{"formula": "BaWO4-II", "case": "Y_Ba", "xc": "ML-r²SCAN with HSE06 band edges", "remark": "further charges may be stable", "(+1/0) thermodynamic transition level above the valence band edge [eV]": 4.17}
{"formula": "monoclinic RbBaPS4 (001) surface", "sg": "P2_1/m", "xc": "ML-r²SCAN", "ionization potential [eV]": 4.38}
{"formula": "trigonal Lu2PtAl6", "sg": "P-3m1", "xc": "ML-r²SCAN", "predicted energy gap [eV]": 0.00}
{"formula": "YAg on AlAs(110)", "xc": "ML-r²SCAN", "interfacial energy σ [J m-2]": -0.74}
{"formula": "cubic Cd3WN4 (100) surface", "sg": "P-43m", "xc": "ML-r²SCAN", "surface energy σ [J m-2]": 1.38}
{"formula": "orthorhombic MgHg2Se2O", "sg": "Cmc2_1", "xc": "ML-r²SCAN and r²SCAN+rVV10", "ε_s": 17.1}
{"formula": "tetragonal Li2CaGeO4", "sg": "I-42m", "case": "Al_Ge", "xc": "ML-r²SCAN with HSE06 band edges", "remark": "further charges may be stable", "acceptor ionization energy (0/-1) [eV]": 1.76}
{"formula": "tetragonal Ba4PtSe3", "sg": "I4/mmm", "xc": "ML-r²SCAN, averaged at 300 K, over all directions", "avg. m_h* [m_0]": 0.94}
{"formula": "amorphous Si52Y36B12 oxide", "xc": "ML-r²SCAN", "remark": "a learned potential made the glass", "static dielectric constant ε_0": 8.6}
{"formula": "junction between β-Al1.25In0.5Ga0.25O3 and β-Al0.25In0.25Ga1.5O3, strained to β-Al0.25Ga1.75O3 (001)", "xc": "an ML model of a dielectric-dependent hybrid+SOC", "remark": "this method failed a lab check", "band offset CBM(β-Al0.25In0.25Ga1.5O3) − CBM(β-Al1.25In0.5Ga0.25O3) [eV]": -0.40}
{"formula": "indium bismuthide on InAlP2 (110)", "xc": "ML-r²SCAN with HSE06 band edges", "remark": "this method failed a lab check", "Schottky barrier height for electrons [eV]": 1.32}
{"formula": "tetragonal LaTh2Cu3", "sg": "P4/mmm", "xc": "ML-r²SCAN", "predicted energy gap [eV]": 0.00}
{"formula": "trigonal SrMg2Sb2 (0001)/tetragonal neodymium oxytelluride (101)", "xc": "ML-r²SCAN+rVV10 with HSE06 band edges", "remark": "4f levels left out", "band offset VBM(SrMg2Sb2) − VBM(Nd2O2Te) [eV]": 1.03}
{"formula": "Ag22S30As48 glass", "xc": "ML-r²SCAN with HSE06's shift", "remark": "a learned potential made the glass; this method failed a lab check", "predicted Tauc gap [eV]": 0.85}
{"formula": "H23P40B17C20 glass (ρ = 2.212 g/cm³)", "xc": "ML-r²SCAN", "remark": "a learned potential made the glass", "static dielectric constant ε_0": 12.0}
{"formula": "amorphous Hf53Al36Y11 oxide", "xc": "ML-r²SCAN+rVV10", "remark": "a learned potential made the glass", "material density [g cm⁻³]": 7.18}
{"formula": "rhombohedral MgSrO2", "sg": "R-3m", "case": "at 300 kelvin", "xc": "ML-r²SCAN", "isotopically pure κ_ph [W m-1 K-1]": 4.4}
{"formula": "orthorhombic SrPb2S3 (021) surface", "sg": "Cmce", "xc": "ML-r²SCAN+rVV10", "ionization potential [eV]": 4.66}
{"formula": "amorphous Al53Nb47 oxide", "xc": "ML-r²SCAN+rVV10", "remark": "a learned potential made the glass", "Young's modulus E [GPa]": 106}
{"formula": "largely disordered TaPb/a-HfO2 gate stack, interfacial oxygen 4.5 nm⁻²", "xc": "ML-r²SCAN", "remark": "a learned potential made the glass; this method failed a lab check", "EWF [eV]": 4.14}
{"formula": "CaMoO4", "sg": "I41/a", "case": "Cl on O's site, in the growth that favours it most", "xc": "ML-r²SCAN with HSE06 band edges", "remark": "further charges may be stable", "defect formation energy E^f for a mid-gap Fermi level [eV]": 1.15}
{"formula": "tetragonal AlSnMo2PO12 (121) surface", "sg": "I-4", "xc": "ML-r²SCAN", "ionization potential [eV]": 8.14}
{"formula": "amorphous SiO2/HfO2 with an oxide layer of Ag, at 10.9×10¹⁴ cations/cm²", "xc": "ML-r²SCAN", "remark": "a learned potential made the glass; this method failed a lab check; the HfO2 is largely crystalline", "ΔVt [V]": -0.945}
{"formula": "hexagonal Ga2S3", "sg": "P6_1", "case": "Zn_Ga", "xc": "ML-r²SCAN with HSE06 band edges", "remark": "further charges may be stable", "acceptor ionization energy (0/-1) [eV]": 0.80}
{"formula": "orthorhombic RbLiSnI4", "sg": "Cmc2_1", "xc": "ML-HSE06", "predicted energy gap [eV]": 2.39}
{"formula": "Re-doped Cu at 500 K", "xc": "ML-r²SCAN", "GB segregation free energy [eV]": -0.26}
{"formula": "junction between Cd0.875Mg0.125S and indium phosphide, strained to InP (001)", "xc": "ML-HSE06+SOC", "remark": "this method failed a lab check", "band offset CBM(InP) − CBM(Cd0.875Mg0.125S) [eV]": 0.07}
{"formula": "hexagonal Ta8Ru6C3", "sg": "P6_3/mmc", "xc": "ML-r²SCAN", "K_0 [GPa]": 280}
{"formula": "trigonal CaPdWO6 (0001) surface", "sg": "P312", "case": "from the bulk band edges", "xc": "ML-r²SCAN", "ionization potential [eV]": 5.38}
{"formula": "Nb2Si2O8(SO4)", "sg": "Cc", "case": "(11-1) surface, from the bulk band edges", "xc": "ML-HSE06", "ionization potential [eV]": 10.11}
{"formula": "rocksaline MgMoN2", "case": "C_N", "xc": "ML-HSE06", "remark": "further charges may be stable", "acceptor ionization energy (0/-1) [eV]": 0.02}
{"formula": "junction between Al0.125Ga0.875As and In0.5625Ga0.4375As0.125P0.875, strained to GaAs (001)", "xc": "ML-HSE06+SOC", "remark": "this method failed a lab check", "band offset CBM(In0.5625Ga0.4375As0.125P0.875) − CBM(Al0.125Ga0.875As) [eV]": -0.04}